Estimated by a model fitted to DFT

- Pm-3m CoGa(110) on Fd-3m ZnAl2O4(110): ML-predicted r2SCAN+rVV10 (remark: this method failed a lab check: work of separation) work of separation 1.1 J/m²
- thorium(110) (Fm-3m)/nickel oxide (100) (Fm-3m) stack: ML-predicted r2SCAN+rVV10 (remark: this method failed a lab check: work of separation) work of separation 1.12 J/m²
- I4/mmm TiH2(101) on P4/mmm BaNb4O6(001): ML-predicted r2SCAN+rVV10 work of separation 1.27 J/m²
- chromium(110) coating on diniobium carbide (01−11): ML-predicted r2SCAN+rVV10 (remark: this method has passed no lab check, and failed one on pairs that react) work of separation 4.08 J/m²
- Cmcm ScSi(001) on Pna21 ZnSiN2(100): ML-predicted r2SCAN+rVV10 (remark: this method failed a lab check: work of separation) work of separation 2.64 J/m²
- Zr2Ni(110) (I4/mcm)/LaZn5(11-21) (P6/mmm) stack: ML-predicted r2SCAN+rVV10 work of separation 2.88 J/m²
- cobalt(10-11) (P63/mmc)/RuGa2(001) (Fddd) stack: ML-predicted r2SCAN+rVV10 (remark: this method failed a lab check: work of separation) work of separation 3.91 J/m²
- hafnium triselenide (10-1) (P21/m)/Sr3GeO(100) (Pnma) stack: ML-predicted r2SCAN+rVV10 work of separation 1.63 J/m²